Estimates from a network trained on simulations for real and hypothetical materials (not first-principles results)

With ML-HSE06, we obtain for a missing N atom (v_N) in Be7SiN6 (R-3m, rhombohedral) (remark: further charges may be stable) a charge-state transition level (0/-) referenced to the VBM of 4.3 eV. Calculations on calcium copper titanium sulfide (CaCu2TiS4) (P3_121, trigonal) with ML-HSE06 yield an estimated band gap of 2.1 eV. With ML-r2SCAN, we obtain for Hf8CuAg4Pt intermetallic (Amm2, orthorhombic) a G of 48 GPa. With an ML model of a learned potential, we obtain for a-Si0.53Sc0.42Al0.05O1.465N0.2 a volumetric mass density of 3.0 g cm⁻³. Calculations on lithium hafnium titanium oxide (Li4HfTiO6) (C2/c, monoclinic) with ML-r²SCANh yield a high-frequency dielectric constant of 3.8. With ML-r2SCAN, we obtain for amorphous Sb82Ga13W5 oxide (remark: a learned potential made the glass) a static dielectric constant of 15. With ML-r²SCAN+rVV10 on a learned potential's paths, we obtain for Ca diffusing interstitially in CaYScHg7Te11 (P2_1, monoclinic) (ion charge: 2, path: the easiest) an activation energy for migration of 0.7 eV. Calculations on OsO2 on Ge(001) with ML-r2SCAN yield an energy per unit interface area of -1.1 J m-2. Calculations on a-Ge15Sb10Se75 with ML-HSE06 (remark: a learned potential made the glass) yield an estimated electronic band gap ignoring tail states of 2.1 eV. With ML-r2SCAN, we obtain for a neutral missing Pt atom (v_Pt) in IrPdPt intermetallic (P4/nmm, tetragonal) (in the platinum-rich limit) an E_form of 1.3 eV. With ML-r2SCAN, we obtain for amorphous Si92Sr8 oxynitride with 17% N (remark: a learned potential made the glass) a form. energy of -2.6 eV per atom. With ML-r2SCAN, we obtain for LuPdAl (Ibam) a compression modulus of 108 GPa.